Estimated by a model fitted to DFT

{"compound": "Cmcm BaZnOS(010) on F-43m AlSb(100)", "method": "ML-estimated r2SCAN+rVV10", "work of separation [J/m²]": 0.8}
{"compound": "trigonal ZrTe₂(0001) on rhombohedral RbHoO₂(10-11)", "method": "ML-estimated r2SCAN+rVV10", "remark": "this method failed a lab check: work of separation", "work of separation [J/m²]": 0.3}
{"compound": "hexagonal Nb₃Se₄(11-20) on hexagonal CaAgAs(10-10)", "method": "ML-estimated r2SCAN+rVV10", "remark": "this method failed a lab check: work of separation", "work of separation [J/m²]": 1}
{"compound": "cubic LaSb(100) on tetragonal MoSi₂(101)", "method": "ML-estimated r2SCAN+rVV10", "work of separation [J/m²]": 1.6}
{"compound": "Pnma LaLuO3(001) on R-3m KBiS2(10-14)", "method": "ML-estimated r2SCAN+rVV10", "work of separation [J/m²]": 0.6}
{"compound": "Cmcm Zr3AlN(021) on P-3m1 TiTe2(0001)", "method": "ML-estimated r2SCAN+rVV10", "work of separation [J/m²]": 1.6}
{"compound": "orthorhombic Ga(100) on tetragonal Bi₂O₂Se(103)", "method": "ML-estimated r2SCAN+rVV10", "remark": "this method failed a lab check: work of separation", "work of separation [J/m²]": 0.8}
{"compound": "Pnma CoB(210) on Pm-3m ScAl3(110)", "method": "ML-estimated r2SCAN+rVV10", "work of separation [J/m²]": 3.2}
{"compound": "tetragonal TiAlN₂(001) [rock salt (100)] on cubic Co₂FeSi(100)", "method": "ML-estimated r2SCAN+rVV10", "work of separation [J/m²]": 4.7}
{"compound": "orthorhombic ScGe(001) on cubic Ni(110)", "method": "ML-estimated r2SCAN+rVV10", "work of separation [J/m²]": 3.3}
{"compound": "orthorhombic PdSe₂(001) on rhombohedral LaCuO₂(01-12)", "method": "ML-estimated r2SCAN+rVV10", "work of separation [J/m²]": 0.6}
{"compound": "cubic TlCl(110) on orthorhombic YScO₃(100)", "method": "ML-estimated r2SCAN+rVV10", "work of separation [J/m²]": 0.9}
{"compound": "P4/mmm FePt(001) on I4/mmm Ca4Bi2O(001)", "method": "ML-estimated r2SCAN+rVV10", "remark": "this method failed a lab check: work of separation", "work of separation [J/m²]": 1.5}
{"compound": "Pnma Rb2ZnCl4(010) on Pnma PbBr2(101)", "method": "ML-estimated r2SCAN+rVV10", "work of separation [J/m²]": 0.4}
{"compound": "orthorhombic Cu₂HgSiS₄(010) on tetragonal RbN₃(100)", "method": "ML-estimated r2SCAN+rVV10", "work of separation [J/m²]": 0.4}
{"compound": "cubic VIr₃(111) on cubic Rh₂P(111)", "method": "ML-estimated r2SCAN+rVV10", "work of separation [J/m²]": 3.5}
{"compound": "cubic Cr(100) on cubic Mg₃P₂(110)", "method": "ML-estimated r2SCAN+rVV10", "remark": "this method failed a lab check: work of separation", "work of separation [J/m²]": 1.6}
{"compound": "cubic CoSi(100) on cubic Fe₄N(100)", "method": "ML-estimated r2SCAN+rVV10", "work of separation [J/m²]": 4.2}
{"compound": "cubic FeNi₃(110) on orthorhombic Zn₂SnO₄(010) [spinel (110)]", "method": "ML-estimated r2SCAN+rVV10", "remark": "this method failed a lab check: work of separation", "work of separation [J/m²]": 2.7}
{"compound": "I4/mmm Ba2ZnN2(001) on Pm-3m UO3(100)", "method": "ML-estimated r2SCAN+rVV10", "work of separation [J/m²]": 2.6}
{"compound": "I4/mcm TiSb2(110) on Fm-3m RbF(100)", "method": "ML-estimated r2SCAN+rVV10", "remark": "this method failed a lab check: work of separation", "work of separation [J/m²]": 0.3}
{"compound": "cubic Cu₂O(111) on 4H SiC(0001)A", "method": "ML-estimated r2SCAN+rVV10", "work of separation [J/m²]": 3}
{"compound": "C2/m NbTe2(20-1) on P21/m Pt6Si5(001)", "method": "ML-estimated r2SCAN+rVV10", "work of separation [J/m²]": 1.4}
{"compound": "tetragonal Ir₃Si(110) on orthorhombic Bi₂Al₄O₉(001)", "method": "ML-estimated r2SCAN+rVV10", "remark": "this method failed a lab check: work of separation", "work of separation [J/m²]": 1.4}
{"compound": "Pm-3m Ba3SnO(110) on Im-3m Ta(110)", "method": "ML-estimated r2SCAN+rVV10", "work of separation [J/m²]": 1.4}
{"compound": "tetragonal Rb₂CaH₄(001) on orthorhombic Rb₂PtS₂(011)", "method": "ML-estimated r2SCAN+rVV10", "work of separation [J/m²]": 0.3}
{"compound": "P42/n Hf3Ge(100) on I-42d CaGeN2(001)", "method": "ML-estimated r2SCAN+rVV10", "remark": "this method failed a lab check: work of separation", "work of separation [J/m²]": 3.3}
{"compound": "hexagonal ZnO(10-10) on monoclinic V₂O₅(001)", "method": "ML-estimated r2SCAN+rVV10", "work of separation [J/m²]": 0.4}
{"compound": "hexagonal Co(10-11) on cubic ScAl₃(111)", "method": "ML-estimated r2SCAN+rVV10", "work of separation [J/m²]": 3.6}
{"compound": "tetragonal Mo₅Si₃(100) on orthorhombic InI(010)", "method": "ML-estimated r2SCAN+rVV10", "remark": "this method failed a lab check: work of separation", "work of separation [J/m²]": 1.5}
{"compound": "P63/mcm Y5Ge3(10-10) on R-3m NaScO2(0001)", "method": "ML-estimated r2SCAN+rVV10", "remark": "this method failed a lab check: work of separation", "work of separation [J/m²]": 0.5}
{"compound": "CoAl(110)/ReO₃(110) (rhenium trioxide structure) interface", "method": "ML-estimated r2SCAN+rVV10", "remark": "this method has passed no lab check, and failed one on pairs that react", "work of separation [J/m²]": 1.3}